Ge/Hg0.125Zn0.875S0.875Se0.125 heterojunction, (110) orientation, at the in-plane lattice constant of GaAs; ML-HSE06 + spin-orbit coupling (remark: this method failed a lab check); valence-band offset (Ge minus Hg0.125Zn0.875S0.875Se0.125): 1.74 eV
InxGa1−xAs (x = 0.125)/InxAl1−xP (x = 0.1875) heterojunction, (001) orientation, at the in-plane lattice constant of AlP0.625Sb0.375; ML-HSE06 + spin-orbit coupling (remark: this method failed a lab check); conduction-band offset (In0.1875Al0.8125P minus In0.125Ga0.875As): 0.10 eV